Estimated by a model fitted to DFT

We ran ML-estimated r²SCAN+rVV10 on Ti$_5$Se$_4$(100) [I4/m] with a pentamolybdenum trisilicide (101) [I4/mcm] overlayer and found that its work of separation is 1.7 J/m².

When Cu$_3$Au(110) [Pm-3m] with a ruthenium aluminide (110) [Pm-3m] overlayer is calculated with ML-estimated r²SCAN+rVV10, the work of separation is 3.3 J/m².

When Pnnm CaCl2(010) on R-3m BaGeF6(10-10) is calculated with ML-estimated r²SCAN+rVV10, the work of separation is 0.3 J/m².

When xenon(111) [Fm-3m] with a ZrIr$_3$(111) [Pm-3m] overlayer is calculated with ML-estimated r²SCAN+rVV10 (remark: this method failed a lab check: work of separation), the work of separation is 0.3 J/m².

When beryllium(0001)/corundum-structured indium oxide (0001) is calculated with ML-estimated r²SCAN+rVV10 (remark: this method failed a lab check: a work of adhesion's change between two substrates), the work of separation is 1.4 J/m².

When strontium(001)/lithium tantalate (11−20) is calculated with ML-estimated r²SCAN+rVV10 (remark: this method failed a lab check: a work of adhesion's change between two substrates), the work of separation is 1.3 J/m².

We ran ML-estimated r²SCAN+rVV10 on Cr$_5$B$_3$(112) [I4/mcm] with a cobalt monoboride (110) [Pnma] overlayer and found that its work of separation is 5.7 J/m².

When Ca(001) on LaOBr(001) (matlockite structure) is calculated with ML-estimated r²SCAN+rVV10 (remark: this method failed a lab check: a work of adhesion's change between two substrates), the work of separation is 0.4 J/m².

When silver(111)/Al-terminated Ta$_2$AlC(0001) is calculated with ML-estimated r²SCAN+rVV10 (remark: this method has passed no lab check, and failed one on pairs that react), the work of separation is 2.6 J/m².

When Pnma IrSi(101) on Pnma SrCaGe(001) is calculated with ML-estimated r²SCAN+rVV10 (remark: this method failed a lab check: work of separation), the work of separation is 1.9 J/m².

When indium(I) iodide (111) [Cmcm] with a Zr$_2$Ni(101) [I4/mcm] overlayer is calculated with ML-estimated r²SCAN+rVV10 (remark: this method failed a lab check: work of separation), the work of separation is 1.8 J/m².

We ran ML-estimated r²SCAN+rVV10 on I41/amd TbVO4(110) on P-3m1 Mg3Nb6O11(0001) and found that its work of separation is 1.6 J/m².

We ran ML-estimated r²SCAN+rVV10 on niobium phosphide (103) [I4$_1$md] with a tungsten carbide (11-20) [P-6m2] overlayer and found that its work of separation is 3.1 J/m².

When praseodymium dihydride (111) [Fm-3m] with an AuSn$_4$(010) [Ccce] overlayer is calculated with ML-estimated r²SCAN+rVV10, the work of separation is 1.3 J/m².

We ran ML-estimated r²SCAN+rVV10 on indium(001) [I4/mmm] with a Ti$_3$O(0001) [P-31c] overlayer and found that its work of separation is 2.7 J/m².

We ran ML-estimated r²SCAN+rVV10 on trititanium aluminide (10-10) [P6$_3$/mmc] with a Pd$_3$S(111) [Cmcm] overlayer and found that its work of separation is 4.2 J/m².

We ran ML-estimated r²SCAN+rVV10 on PbBi$_2$S$_4$(001) [Pnma] with a silver sulfate (011) [Fddd] overlayer and found that its work of separation is 0.7 J/m².

We ran ML-estimated r²SCAN+rVV10 on P63/mmc Pt2Si3(0001) on C2/m TaAs2(10-1) and found that its work of separation is 1.5 J/m².

We ran ML-estimated r²SCAN+rVV10 on Pd$_3$S(111) [Cmcm] with a rhodium(100) [Fm-3m] overlayer and found that its work of separation is 3.6 J/m².

We ran ML-estimated r²SCAN+rVV10 on aluminum arsenide (110) [F-43m] with a Ti$_3$AlC(111) [Pm-3m] overlayer (remark: this method failed a lab check: work of separation) and found that its work of separation is 2.3 J/m².

When zirconium digermanide (001) [Cmcm] with an YbIn(110) [Pm-3m] overlayer is calculated with ML-estimated r²SCAN+rVV10, the work of separation is 2.1 J/m².

When tantalum(111) [Im-3m] with a LaMg$_2$(111) [Fd-3m] overlayer is calculated with ML-estimated r²SCAN+rVV10, the work of separation is 2.7 J/m².

We ran ML-estimated r²SCAN+rVV10 on YCuO$_2$(11-22) [P6$_3$/mmc] with a sodium bromide (100) [Fm-3m] overlayer and found that its work of separation is 0.6 J/m².

When zirconium(10-10) [P6$_3$/mmc] with a thorium mononitride (100) [Fm-3m] overlayer is calculated with ML-estimated r²SCAN+rVV10, the work of separation is 2.6 J/m².